{"compound": "Ge with an As₂Si₂O₉ overlayer", "method": "ML-r²SCAN with hybrid band edges", "remark": "a learned potential made the glass; this method failed a lab check", "conduction band discontinuity (barrier for electrons) [eV]": 2.87}
{"compound": "4H-SiC with a La₀.₆Si₀.₄O₁.₂₂N₀.₅₂ overlayer", "method": "ML-r²SCAN with hybrid band edges", "remark": "a learned potential made the glass; this method failed a lab check", "conduction band discontinuity (barrier for electrons) [eV]": 0.98}
{"compound": "GaN with a Fe₂O₃ overlayer", "method": "ML-r²SCAN with hybrid band edges", "remark": "a learned potential made the glass; this method failed a lab check", "conduction band discontinuity (barrier for electrons) [eV]": 0.93}
{"compound": "InP with a Ga₀.₉Ta₀.₁O₁.₆ overlayer", "method": "ML-r²SCAN with hybrid band edges", "remark": "a learned potential made the glass; this method failed a lab check", "conduction band discontinuity (barrier for electrons) [eV]": 0.87}
{"compound": "1L WSe₂ with a Zr₀.₆Y₀.₄O₁.₈ overlayer", "method": "ML-r²SCAN with hybrid band edges", "remark": "a learned potential made the glass; this method failed a lab check", "conduction band discontinuity (barrier for electrons) [eV]": 1.89}
{"compound": "1L MoTe₂ with a Tb₂O₃ overlayer", "method": "ML-r²SCAN with hybrid band edges", "remark": "a learned potential made the glass; this method failed a lab check; 4f levels left out", "conduction band discontinuity (barrier for electrons) [eV]": 2.65}
{"compound": "4H-SiC with a Hf₀.₈Sc₀.₂O₁.₃₈N₀.₃₅ overlayer", "method": "ML-r²SCAN with hybrid band edges", "remark": "a learned potential made the glass; this method failed a lab check", "conduction band discontinuity (barrier for electrons) [eV]": 0.33}
{"compound": "amorphous La0.8Ca0.2O1.4 on GaN", "method": "ML-r²SCAN with hybrid band edges", "remark": "a learned potential made the glass; this method failed a lab check", "conduction band discontinuity (barrier for electrons) [eV]": 1.60}
{"compound": "Si with a Hf₀.₇Si₀.₃O₂ overlayer", "method": "ML-r²SCAN with hybrid band edges", "remark": "a learned potential made the glass; this method failed a lab check", "conduction band discontinuity (barrier for electrons) [eV]": 1.76}
{"compound": "amorphous Ti0.9Al0.1O1.95 on 4H-SiC", "method": "ML-r²SCAN with hybrid band edges", "remark": "a learned potential made the glass; this method failed a lab check", "conduction band discontinuity (barrier for electrons) [eV]": -0.38}
{"compound": "GaN with a Sc₀.₉Be₀.₁O₁.₆ overlayer", "method": "ML-r²SCAN with hybrid band edges", "remark": "a learned potential made the glass; this method failed a lab check", "conduction band discontinuity (barrier for electrons) [eV]": 1.84}
{"compound": "4H-SiC with an AlO₀.₉₁N₀.₃₉ overlayer", "method": "ML-r²SCAN with hybrid band edges", "remark": "a learned potential made the glass; this method failed a lab check", "conduction band discontinuity (barrier for electrons) [eV]": 0.57}